In place of calculations or measurements, all entries below give a machine-learned model's estimate of what the named method would yield. Some random noise has been added.

This section concerns Tl(0001)/Fe2P-type Pd2Si(0001) with 4.8 atoms/nm² of S between film and substrate (remark: this method has passed no lab check, and failed one on pairs that react), whose relaxed separation energy per unit area in ML-r2SCAN+rVV10 is about 1.25 J/m2.
Note on the O vacancy and the Sr-on-Zn substitution on neighbouring sites in ZnO: pair binding strength (energy by which the neutral pair lies below its separate neutral constituents) with ML-HSE06 is 0.39 eV.
For the bulk-to-interface segregation energy of an extra Nb atom between lattice sites at an interface site in the Nb3Au2/Ge(001) stack (remark: an idealized interface), ML-r2SCAN yields -2.4 eV.
Note that the ML-r2SCAN interface segregation energy (lowest-energy interface site minus semiconductor bulk site) for HfZn2 on Si(110) with Al on the Si sublattice at the interface (remark: an idealized interface) is -1.6 eV.
Using ML-r2SCAN, we find that the work of adhesion (energy per area to part the interface into relaxed surfaces, leaving the impurity where the energy is lower) for an overlayer of AgMg(110) on GaN(10-10) (wurtzite structure) with 8.1e14 atoms/cm² of S at the buried interface (remark: not checked against measurements) is 0.65 J/m².
The short answer is that the ML-r2SCAN segregation energy for the TiPt3/Si(111) heterointerface hosting an interstitial Zn atom (remark: an idealized interface) is -2.52 eV.
This section concerns a complex of Na occupying one Si site and Ba occupying one Si site at nearest-neighbour separation in SiGe, ordered as zinc blende (the real alloy is random), whose neutral binding energy (referenced to the two isolated neutral defects, positive if pairing is favoured) in ML-HSE06 is 1.8 eV.
In the ML-HSE06 description of the nearest-neighbour pair of one Mg atom in place of a host Ge atom and an interstitial Li atom in SiGe (F-43m), the binding energy (drop in energy from two distant neutral defects to one neutral pair) is 2.1 eV.
[ML-HSE06] The pair binding strength (energy by which the neutral pair lies below its separate neutral constituents) for the 1NN complex of interstitial Na with the Zr interstitial in HfSiO4 is 0.0 eV.
Question: For the nearest-neighbour pair of interstitial Ag and the Nb-on-Ge substitution in SiGe, what is the binding energy (drop in energy from two distant neutral defects to one neutral pair) in ML-HSE06? Answer: about 2.0 eV.
Based on ML-r2SCAN, the interface segregation energy (referenced to the dopant inside the semiconductor, negative if the best interface site attracts it) for W at an interstitial site at the plane of contact between Y3Ge5 (AlB2 type with ordered vacancies) and Si(111) (remark: an idealized interface) is estimated at about -0.6 eV.
When a single Sc interstitial at the interface of Ge(001) with an overlayer of Y (remark: an idealized interface) is treated with ML-r2SCAN, the segregation energy (final minus initial energy as the dopant leaves the semiconductor interior for the best interface site) is -1.9 eV.
Within ML-r2SCAN, the segregation energy for the LaRh2/Ge(110) interface with Ga occupying one Ge site (remark: an idealized interface) comes to 0.0 eV.
Going by ML-r2SCAN, the interfacial work of separation (both surfaces relaxed, impurity retained by the one that binds it more strongly) for Pt(001) on wolframite-type InTaO4(010) with 13.1 atoms of B per square nanometre trapped beneath the film (remark: not checked against measurements) should be 2.0 J/m².
Density functional theory with ML-r2SCAN+rVV10 puts the work of separation for an interface holding 2.5 atoms of C per square nanometre between W(110) and WSi2(101) (molybdenum disilicide structure) (remark: this method has passed no lab check, and failed one on pairs that react) at 4.1 J/m².
Evaluating the interfacial segregation energy for Ge substituting for Si at the plane of contact between CuS2 (relaxed from COD 9000742) and Si(001) (remark: an idealized interface) with ML-r2SCAN gives -0.01 eV.
